Neither calculated nor measured, every value below is a machine-learned model's estimate of what the named method would find. Some random noise has been added.

Going by estimated HSE06, the pair dissociation energy (energy needed to split the neutral pair into isolated neutral defects) for a complex of Bi substituting for Ge and a single B atom replacing Ge at nearest-neighbour separation in Ge (Fd-3m) should be about 1.2 eV.
The value we adopt for the estimated HSE06 pair binding strength (energy by which the neutral pair lies below its separate neutral constituents) of an added Al atom on top of the layer as a nearest neighbour of an extra Na atom on the monolayer in monolayer WS2 is about 1.34 eV.
Checked the estimated HSE06 binding energy (energy released when two neutral defects form a neutral pair) for a single Sb atom replacing Si and one W atom in place of a host Ge atom in adjacent positions in the SiGe, ordered as zinc blende (the real alloy is random) lattice and got 1.4 eV.
Result for the nearest-neighbour pair of one Ti atom in an interstitial position and one Hf atom in place of a host Si atom in Si, estimated HSE06 level, pairing energy (isolated neutral defects minus neutral pair, positive if bound): 1.3 eV.
In estimated r2SCAN+rVV10, the film-substrate work of separation (including relaxation, with the impurity remaining on the surface where it is more stable) associated with the Au(001)/ζ-Fe2N-type W2C(101) interface with 4.7e14 atoms/cm² of B (remark: this method has passed no lab check, and failed one on pairs that react) is 2.12 J/m2.
Property: segregation energy (energy change on moving the dopant from inside the semiconductor to its most stable interface site); system: In on the Si sublattice located at the Si(001)/Au (fcc) boundary (remark: an idealized interface); estimated r2SCAN value: about -1.4 eV.
Checked the estimated HSE06 pair binding energy (neutral charge states, negative if unbound) for the 1NN complex of one Sn atom in place of a host Ge atom with one Mg atom in place of a host Si atom in SiGe and got -0.11 eV.
Checked the estimated HSE06 neutral-pair binding energy for the O_C substitutional defect as a nearest neighbour of one O atom in place of a host C atom in 3C-SiC and got 1.01 eV.
System: Fe occupying one Sn site with the H-on-O substitution as its nearest neighbour in rutile SnO2; functional: estimated HSE06; pair binding energy (energy of the isolated neutral defects minus that of the neutral pair): about 1.1 eV.
Using estimated HSE06, we find that the pair binding strength (energy by which the neutral pair lies below its separate neutral constituents) for interstitial Pt as a nearest neighbour of substitutional Se on the O site in θ-Al2O3 is -0.5 eV.
Estimated HSE06 predicts the total neutral-cluster binding energy for a single NBV defect in silicon to be 3.4 eV.
For the association energy (energy released on pairing, with all species neutral) of interstitial C next to Bi occupying one Ce site in CeO2 (Fm-3m), estimated HSE06 yields 2.64 eV.
This section concerns an interface holding H at 0.23 monolayer coverage between Re(0001) and MoO2(010) (tugarinovite structure) (remark: not checked against measurements), whose relaxed separation work (lower of the values for leaving the impurity on the film or on the substrate) in estimated r2SCAN is 1.5 J/m2.
What does estimated HSE06 give for the pair dissociation energy (energy needed to split the neutral pair into isolated neutral defects) of a pair of adjacent defects in monolayer MoSe2 comprising a single O adatom and Nb on the Mo sublattice? 0.7 eV.
For one Co atom in an interstitial position at the TiPt8/Si(110) interface (remark: an idealized interface), the estimated r2SCAN interfacial segregation energy is -2.0 eV.
Method: estimated HSE06; property: pair dissociation energy (energy needed to split the neutral pair into isolated neutral defects); structure: one Te atom in place of a host O atom next to an interstitial vanadium atom in bixbyite In2O3; value: -0.1 eV.
Using estimated HSE06, we find that the pair binding energy (energy of the isolated neutral defects minus that of the neutral pair) for the first-neighbour pair formed by an interstitial O atom and La substituting for Zr in zircon, ZrSiO4 is 0.8 eV.
If estimated HSE06 is used for the Re-on-Hf substitution and an interstitial Cu atom on neighbouring sites in Hf0.5Zr0.5O2 in hafnia's polar orthorhombic form, with Hf and Zr in alternate (001) planes, the resulting neutral complex binding energy is 4.03 eV.
